Output of a DFT surrogate for real and hypothetical materials.

With ML-r²SCAN+rVV10 with HSE06 band edges, we obtain for hexagonal Zr(10-10) on top of hexagonal CdS(0001)A (remark: this method failed a lab check) an electron barrier of 0.0 eV.
With ML-r²SCAN+rVV10 with HSE06 band edges, we obtain for interstitial H in Bi2Mg2Ca [P-3m1] (in the growth that favours it most) (remark: further charges may be stable) a formation energy with Fermi level in mid gap of 1.2 eV.
Calculations on Sc4Al5Ni8 [Cmcm] with ML-r²SCAN yield a plasma frequency of 2.9 eV.
With ML-HSE, we obtain for amorphous Al47Si42Sr11 oxynitride with 8% N (remark: a learned potential made the glass) a predicted gap with tail states of 4.8 eV.
Calculations on Sn2Ni2La [P2_1/m] with ML-r²SCAN yield a plasma frequency of 4.1 eV.
Calculations on a Li substitutional on Mg in Cd4MgTe5 [I-4m2] with ML-HSE (remark: further charges may be stable) yield a transition level above valence band (0/-1) of 0.1 eV.
With ML-r²SCAN, we obtain for amorphous Ga39Ta48B13 (remark: a learned potential made the glass) a formation energy of -0.1 eV/atom.
Calculations on Cu2AgSbSe4 [I-42m] with ML-r²SCAN yield a mean linear thermal expansion at 300 K of 10 ppm/K.
Calculations on amorphous Si18Te55S27 (at.%) with ML-r²SCAN with HSE06's shift (remark: a learned potential made the glass; this method failed a lab check) yield a predicted Tauc gap of 0.8 eV.
Calculations on Li2YSi2 [I4/mmm] with ML-GGA-PBEsol yield a resistivity at 300 K of 19 μΩ cm.
With ML-r²SCAN with HSE06's shift, we obtain for amorphous Si0.54B0.37Mg0.09O0.69N0.69 (remark: a learned potential made the glass; this method failed a lab check) a predicted Tauc gap of 5.0 eV.
With ML-r²SCAN, we obtain for InGa5Cd3AgN6 [P3m1] a formation energy of -0.2 eV per atom.
With ML-r²SCAN+rVV10, we obtain for amorphous SiO2–Al2O3–HfO2 (53.6 mol% SiO2, 19 mol% Al2O3, 27.4 mol% HfO2) (remark: a learned potential made the glass) a density of 4.1 g/cm³.
With ML-r²SCAN, we obtain for Zr in Al at 900 K a free energy of segregation to grain boundaries of -0.4 eV.
Calculations on U3LiRb3S8 [R-3m] with ML-HSE yield an electronic permittivity of 4.5.
With ML-r²SCAN, we obtain for MoZn4N4(1 0 -1) surface [P2_1] a surface energy of 0.9 J/m².